Surrogate-model predictions

## orthorhombic InGaN2(100) [wurtzite (11-20)]/monoclinic AlNbO4(001)
surrogate r2SCAN+rVV10 results
work of interfacial separation: 0.96 J/m2

## monoclinic Ir4Si5(100)/cubic Pt(111)
surrogate r2SCAN+rVV10 results
work of interfacial separation: 3.65 J/m2